Machine-learning estimates, not calculations

1. RhTe(101̄0) [P6₃/mmc] covered by Pd₂B(010) [Pnnm]: ML-predicted r²SCAN+rVV10 work of separation 1.52 J/m^2
2. Pa-3 PdSb2(100) on P-4m2 CdZnTe2(100) [zincblende (110)]: ML-predicted r²SCAN+rVV10 (remark: this method failed a lab check: work of separation) work of separation 0.62 J/m^2
3. P-3m1 PtTe2(0001) on F-43m AlP(110): ML-predicted r²SCAN+rVV10 (remark: this method failed a lab check: work of separation) work of separation 0.38 J/m^2
4. P42/mnm TaO2(110) on Fm-3m Cs2PtCl6(100): ML-predicted r²SCAN+rVV10 (remark: this method failed a lab check: work of separation) work of separation 0.78 J/m^2
5. YGa₂(101̄1) [P6/mmm] covered by RuAl(100) [Pm3̄m]: ML-predicted r²SCAN+rVV10 work of separation 4.5 J/m^2
6. P4mm PbTiO3(210) on F-43m BeTe(110): ML-predicted r²SCAN+rVV10 work of separation 0.86 J/m^2
7. YH₂(111) [Fm3̄m] covered by Sb₂Te(0001) [P3̄m1]: ML-predicted r²SCAN+rVV10 work of separation 0.98 J/m^2
8. Ni₃P(110) [I4̄] covered by Ti₃B₄(001) [Immm]: ML-predicted r²SCAN+rVV10 work of separation 3.62 J/m^2
9. BaO-terminated BaTiO₃(001)/Cd(0001) interface: ML-predicted r²SCAN+rVV10 (remark: this method failed a lab check: a work of adhesion's change between two substrates) work of separation 0.49 J/m^2
10. Pm-3m CoGa(110) on Fm-3m Au(100): ML-predicted r²SCAN+rVV10 work of separation 2.72 J/m^2
11. CaSnF₆(112̄0) [R3̄] covered by AlTi₄N₃(0001) [P6₃/mmc]: ML-predicted r²SCAN+rVV10 (remark: this method failed a lab check: work of separation) work of separation 3.1 J/m^2
12. Ti₃AlN(110) [Pm3̄m] covered by ThNi₂(101̄0) [P6/mmm]: ML-predicted r²SCAN+rVV10 work of separation 5.27 J/m^2
13. P63mc PbI2(0001) [4H polytype] on F-43m BeTe(110): ML-predicted r²SCAN+rVV10 work of separation 0.16 J/m^2
14. YSF(101̄0) [P6₃/mmc] covered by ScPd₃(110) [Pm3̄m]: ML-predicted r²SCAN+rVV10 (remark: this method failed a lab check: work of separation) work of separation 1.24 J/m^2
15. Sr₃V₂O₈(0001) [R3̄m] covered by YPd₃(100) [Pm3̄m]: ML-predicted r²SCAN+rVV10 (remark: this method failed a lab check: work of separation) work of separation 1.12 J/m^2
16. InI(010) [Cmcm] covered by Rb₂SnCl₆(110) [Fm3̄m]: ML-predicted r²SCAN+rVV10 work of separation 0.19 J/m^2
17. V(111) [Im3̄m] covered by PrCd(111) [Pm3̄m]: ML-predicted r²SCAN+rVV10 work of separation 2.9 J/m^2
18. NiSi₂(110)/Ca(111) interface: ML-predicted r²SCAN+rVV10 (remark: this method has passed no lab check, and failed one on pairs that react) work of separation 2.28 J/m^2
19. Lu₂WO₆(001) [P2/c] covered by LuIr₂(110) [Fd3̄m]: ML-predicted r²SCAN+rVV10 (remark: this method failed a lab check: work of separation) work of separation 2.68 J/m^2
20. Cd(0001) on BeO(11−20) (wurtzite structure): ML-predicted r²SCAN+rVV10 (remark: this method failed a lab check: a work of adhesion's change between two substrates) work of separation 0.35 J/m^2
21. LiPd(0001) [P6̄m2] covered by Nb₃Te(111) [Pm3̄n]: ML-predicted r²SCAN+rVV10 work of separation 3.56 J/m^2
22. Si(111) [Fd3̄m] covered by FeCo(110) [Pm3̄m]: ML-predicted r²SCAN+rVV10 (remark: this method failed a lab check: work of separation) work of separation 3.35 J/m^2
23. TiN(110)/Mg(0001) interface: ML-predicted r²SCAN+rVV10 (remark: this method has passed no lab check, and failed one on pairs that react) work of separation 2.15 J/m^2
24. Fm-3m ZrC(100) on C2/c BiVO4(010): ML-predicted r²SCAN+rVV10 (remark: this method failed a lab check: work of separation) work of separation 1.28 J/m^2